Surrogate-model predictions

monoclinic HfO2 (space group P21/c), P_Hf substitution next to titanium in place of one hafnium atom
functional: ML-predicted HSE06
remark: shallow levels aren't counted
transition level for 0/-2 relative to the VBM: 4.24 eV

theta-Al2O3, N_O substitution beside beryllium on the aluminum site
functional: ML-HSE06
remark: shallow levels aren't counted
location of ε(+3/+2) above the valence band edge: 0.42 eV